# Estimates from a network trained on simulations for real and hypothetical materials (not first-principles results)

Crystal  Symmetry  Theory  Heat of formation [eV/atom]
CeSb4As3  P4_12_12, tetragonal  ML-r2SCAN+rVV10  -0.38
AgTh2NaSb2O2  P-4m2, tetragonal  ML-r2SCANh  -2.09
InZnAsSe  Pca2_1, orthorhombic  ML-r2SCAN  -0.59
CaBO5P  P2_1/c, monoclinic  ML-r2SCAN  -2.87
Mg2P2O7  C2  ML-r2SCAN  -2.74
AuZr2Pt  P4mm, tetragonal  ML-r2SCAN  -0.79
Ca3Ni2Sn3  Cmcm  ML-r2SCAN  -0.55
AlMg2F7  P4_2/mnm, tetragonal  ML-r2SCAN  -3.80
Pd4RhSr2Ge3  P-4m2, tetragonal  ML-r2SCAN  -0.62
GeNb2Te6  C2/m, monoclinic  ML-r2SCAN+D4  -0.36
Pd2ThB2  Fddd, orthorhombic  ML-r2SCAN  -0.58
Sc4Y2S3O18  P321, trigonal  ML-r2SCAN+rVV10  -2.92
Ga4ZnCa5  P4/mmm, tetragonal  ML-r2SCAN  -0.41
CoAsS  P213  ML-r2SCAN+rVV10  -0.51
NiIrGaAl  F-43m  ML-r2SCAN  -0.60
LaSc2Si3  P6/mmm  ML-r2SCAN  -0.79